Rough figures, taken from calculations and perturbed at random.

Density functional theory with approximate r²SCAN+rVV10 with HSE06 band edges puts the electron barrier for NiAl (110)/ML PbI₂ (remark: this method failed a lab check: a barrier's change between two contacts, against spectra) at 0.0 eV.
The approximate r²SCAN+rVV10 with HSE06 band edges result for the hole barrier from the lower sheet into the upper of a vertical MoTe₂/PtO₂ heterostructure of monolayers (remark: this method failed a lab check: barrier for holes) is about -2.8 eV.
The approximate HSE06 hybrid DFT result for the migration barrier (within the (0 0 1) plane) of migration of the Ni interstitial in SiC (#186, 4H, neutral charge state) is 1.74 eV.
Our approximate HSE06 hybrid DFT estimate of the migration barrier (in all three dimensions) for diffusion of the Si_Zn-V_Zn complex in ZnTe (neutral charge state) is 2.0 eV.
Property: upper bound on the migration barrier (in all three dimensions); system: Sb migration by the vacancy mechanism in SiC (P63mc, 4H, on Si's site, paired with a vacancy of Si, charge -2, unpaired electrons: 1); approximate r2SCAN meta-GGA value: 3.8 eV.
What does approximate r²SCAN (VASP, relaxed) give for the shift of the electron barrier of Se for Si in the film (site 3, with 6 Ti and 1 Si as neighbours) at a contact of amorphous Ti0.50Si0.50 on Si, wide sample 8? -0.19 eV.
The approximate dielectric-dependent hybrid+SOC number for the hole barrier from the first layer into the second of La0.5Y0.5ScO3/SrZrO3 on SrZrO3(001) is 0.7 eV.
Q: What is the approximate r2SCAN meta-GGA vacancy formation energy for diffusion of the Au_Ni-V_Ni complex in Ni? A: about 1.74 eV.
Note on Sn_Si in the film at the a-Ti₀.₃₃Si₀.₆₇/Si interface (sample 3, site 1, neighbors: 4 Si): segregation energy from the bulk with approximate r²SCAN (VASP, relaxed) is about -0.29 eV.
Approximate PBE0 puts the transition level above valence band (0/-1) for the vacancy-Zr pair (V_O–Zr_Y) in cubic Y₂O₃ (#206) at about 5.84 eV.
Approximate HSE06+SOC predicts the hole barrier from the first layer into the second for the Ga₀.₈₇₅Al₀.₁₂₅N/Ga₀.₆₈₇₅Al₀.₃₁₂₅N heterojunction, (0001) orientation, at the in-plane lattice constant of GaN (remark: this method failed a lab check: barrier for holes) to be about 0.10 eV.
Note that the approximate r2SCAN meta-GGA unrelaxed work of separation for the crystalline Ti₃NbN₄–HfSiO₄ interface, with 4.5 O/nm² at the interface (remark: a learned potential made the glass) is 3.22 J/m².
Entry for Li as an interstitial at the interface of Si0.75Ge0.25 on Si(110) (1.19×10¹⁴ per cm²) (remark: the alloy is an ordered stand-in): approximate HSE06 hybrid DFT segregation energy (from the interior of Si) = 0.01 eV.
Entry for Al on Zr's site next to Ta on Hf's site in HfZrO4 (Pc, an ordered alloy) (remark: some electrons of Al_Zr–Ta_Hf(-3) may be the host's own; some electrons of Al_Zr–Ta_Hf(-4) may be the host's own): approximate HSE06 hybrid DFT transition level above valence band (-3/-4) = about 4.6 eV.
Entry for ZnAl₂O₄ (110) (Fd3̄m) on top of ZrGeTe₄ (010) (Cmc2₁): approximate r²SCAN+rVV10 with HSE06 band edges valence offset (film less substrate) = about -3.1 eV.
